According to ML-r2SCAN meta-GGA, Zr₂Sb [No. 139] has a cv at 298 K of 0.233 J g⁻¹ K⁻¹.